FeMgO2(OH)2 [Pmn21]; ML-r2SCAN+rVV10; predicted Eg: 1.7 eV
TiTeP [P4/nmm, No. 129]; ML-PBEsol+SOC; intrinsic resistivity at 300 K: 31 μΩ cm
Ta2B on AlGaN2 (10-10); ML-r²SCAN; interfacial energy γ: 1.7 J m⁻²
amorphous Ga28Ge4S68; ML-r2SCAN+rVV10 (remark: a learned potential made the glass); mass per unit volume: 3.0 g/cm^3
Ba3Nb2O2(PO4)4 [P-1], Cr on Nb's site, in the growth that favours it most; ML-r2SCAN with HSE06 band edges (remark: further charges may be stable); midgap formation energy: 0.4 eV
YbPdSb [P-3m1, No. 164]; ML-r2SCAN, quasi-harmonic to first order; direction-averaged linear expansion coefficient αL(300 K) computed with the r2SCAN functional: 14 10⁻⁶/K
MoMnPt2 [P4/mmm, No. 123]; ML-r²SCAN; predicted Eg: 0.0 eV
ZnBeTe2 [Cm], at 300 K; ML-r2SCAN+rVV10; isotopically pure κph: 17 W/(m·K)
Ba4Ca15In4PtAu12 [P4/mmm, No. 123]; ML-r²SCAN; predicted Eg: 0.0 eV
ordered Ti0.75Zr0.25Sb [Pmmn, No. 59]; ML-r2SCAN+rVV10; enthalpy of formation: -0.6 eV per atom
amorphous Ti56Nb32La12 oxide; ML-r2SCAN+rVV10 (remark: a learned potential made the glass); tensile modulus: 100 GPa
PbTiO3/K0.5Na0.5TaO3 interface (substrate: AgNbO3(001)); an ML model of a dielectric-dependent hybrid+SOC (remark: this method failed a lab check); VBM of PbTiO3 relative to K0.5Na0.5TaO3: 1.3 eV
germanium aluminum silicon oxide glass (Al/(Ge+Al+Si) = 0.34, Si/(Ge+Al+Si) = 0.31); ML-r2SCAN+rVV10 (remark: a learned potential made the glass); tensile modulus: 71 GPa
SiO2 with an Ir3Y overlayer; ML-r²SCAN (remark: a learned potential made the glass; this method failed a lab check); WF_eff: 3.8 eV
SiAlCaON glass (20.8 at.% Si, 13.7 at.% Al, 4.7 at.% Ca, 48.6 at.% O and 12.2 at.% N); ML-r2SCAN+rVV10 (remark: a learned potential made the glass); tensile modulus: 113 GPa
magnesium tin zinc silicon oxide glass (Sn/(Mg+Sn+Zn+Si) = 0.27, Zn/(Mg+Sn+Zn+Si) = 0.22, Si/(Mg+Sn+Zn+Si) = 0.15); ML-r2SCAN+rVV10 (remark: a learned potential made the glass); formation energy E_f: -2.3 eV per atom
LiTiIrSi [F-43m, No. 216], temperature: 300; ML-r²SCAN; Tr(κL)/3 of the isotopically pure material at room temperature (BTE, r2SCAN functional): 19 W/(m·K)
LaSiON glass (19.9 at.% La, 19.1 at.% Si, 47 at.% O and 14 at.% N); ML-HSE06 (remark: a learned potential made the glass); predicted band gap including tail states: 4.4 eV
Cu on InGaP2 (110); ML-r²SCAN; interfacial energy γ: 1.0 J m⁻²
S7H5ClN4 [P-1, No. 2]; ML-r2SCAN+rVV10; hole effective mass mh*: 5 m_e
NbN (001)/CuZn (110) interface; ML-r2SCAN+rVV10 (remark: this method failed a lab check); work of separation: 1.8 J m⁻²
NiP on ZnO(0001); ML-r2SCAN with HSE06 band edges (remark: this method failed a lab check); n-type Schottky barrier height: -0.1 eV
In0.0625Al0.125Ga0.8125N/In0.125Al0.625Ga0.25P interface (substrate: Al0.3125Ga0.6875N(0001)); ML-HSE06+SOC (remark: this method failed a lab check); CBM of In0.125Al0.625Ga0.25P relative to In0.0625Al0.125Ga0.8125N: 0.0 eV
Sr3Ca3Al4O12 [P21]; ML-HSE06; static relative permittivity: 12
Y7Pd2Se2 [Imm2, No. 44]; ML-LDA; bulk modulus K: 75 GPa
non-crystalline Y–Zr (89 at.% Y and 11 at.% Zr); ML-r²SCAN (remark: a learned potential made the glass; the modulus is about 15% above a fully relaxed glass's); tensile modulus: 38 GPa
monolayer TiS3 on Co(10-10); ML-r2SCAN+rVV10; unrelaxed W_sep: 3.1 J m⁻²
PdO [P63/mmc], Pd and O on each other's sites, charge: 0; ML-r²SCAN; defect formation energy E_form of a closely spaced antisite pair: 5.7 eV
Y3GaH [F-43m, No. 216]; ML-r²SCAN; predicted Eg: 0.0 eV
Li2Mn5Al3 [R-3m, No. 166]; ML-r²SCAN; intrinsic resistivity at 300 K: 57 μΩ cm
Nb3Te on SiGe (110); ML-r²SCAN; interfacial energy γ: 0.5 J m⁻²
Mg4RuRhSn2 [P-4m2, No. 115]; ML-r²SCAN; shear modulus: 42 GPa